BaAl2O4 (space group Pnma), neutral Al vacancy, Al-rich by ML-DFT-r2SCAN → defect formation enthalpy ΔHf 11.1 eV
FeMnYO4 (space group C2/m) by ML-DFT-r2SCAN → static εr 18
Sr13AgPPtAu2 (space group P21/m) by ML-DFT-r2SCAN → estimated band gap 0.0 eV
HgMoMg2 (space group P4/nmm), (0 0 1) face by an ML model of the study of adsorption in HSE06+D4 (starting from r²SCAN's structures) → HSE06+D4 adsorption energy of hydrogen 0.0 eV